formula, symmetry, system, functional, remark, result
triclinic NaPuH2Br8, "P-1, triclinic", -, ML-r2SCAN+rVV10 shifted to the HSE06 gap, -, direct absorption edge (α = 10 μm⁻¹) 2.01 eV
tetragonal LiMoLa2, "P4/mmm, tetragonal", -, ML-DFT-r2SCAN, -, Im ε_inter at ħω = 1 eV 38.6
orthorhombic Te2PdCo2, "Pmma, orthorhombic", -, ML-DFT-r2SCAN, -, ρλ along the worst axis 60 ×10⁻¹⁶ Ω m²
Ga2MnSi, Fm-3m, -, ML-DFT-r2SCAN, -, Debye temperature (Θ_D) 355 K
Zr10VSi2Ni6Bi9, I422, -, ML-DFT-r2SCAN, -, mean atomic volume 20.4 A^3/atom
LiGaSiSe2O2, P1, at 300 K, ML-DFT-r2SCAN, -, frequency below which phonons contribute 90% of κ_L 95 cm⁻¹
Zn8Te7S, F-43m, -, ML-r2SCAN+rVV10, -, mean atomic volume 27.2 A^3/atom
monoclinic LaPd2F8, "C2/m, monoclinic", -, ML-r2SCAN shifted to the HSE06 gap, -, refractive-index anisotropy at 589 nm 0.72
CaBa2As2, P-3m1, "interstitial H, in the growth that favours it most", ML-r2SCAN+rVV10 with HSE06 band edges, further charges may be stable, energy of formation for net charge -1 with the electron chemical potential at the VBM 1.44 eV
monoclinic Hf2Hg3Te7O3, "P21, monoclinic", -, ML-r2SCAN+rVV10 shifted to the HSE06 gap, -, direct absorption edge (α = 1 μm⁻¹) 1.25 eV
tetragonal K4Na2ZrGe4O13, "P4nc, tetragonal", -, ML-r2SCAN shifted to the HSE06 gap, -, direct absorption edge (α = 1 μm⁻¹) 5.73 eV
KBeAsO4, Pna21, "N on O's site, in the growth that favours it most", ML-r2SCAN with HSE06 band edges, further charges may be stable, energy of formation for net charge +2 with the electron chemical potential at the VBM 1.25 eV
a-Si0.65Ta0.35O2.17, -, -, ML-r2SCAN+rVV10, a learned potential made the glass, mean bond length 1.753 angstrom
orthorhombic CoIn6Pd5, "Immm, orthorhombic", -, ML-DFT-r2SCAN, -, spin polarization P of the electric current 31 %
orthorhombic Ta3B4, "Immm, orthorhombic", -, ML-DFT-r2SCAN, -, 450 nm reflectance 47.9 %
rhombohedral FrK2Ag3P2, "R-3m, rhombohedral", -, ML-r2SCAN+rVV10 shifted to the HSE06 gap, -, index of refraction along c at a wavelength of 589 nm 3.16